Surrogate-model predictions for materials that may not exist.

1. film of CaMg2As2(0001) on Ge2Sb2Te5(0001): ML-r2SCAN+rVV10 with HSE06 band edges valence band offset E_v(CaMg2As2) − E_v(Ge2Sb2Te5) 0.35 eV
2. CaAlNiTe3O13 (P-1), T = 300 K: ML-r2SCAN+U phonon thermal conductivity of the isotopically pure crystal 6.3 W/(m·K)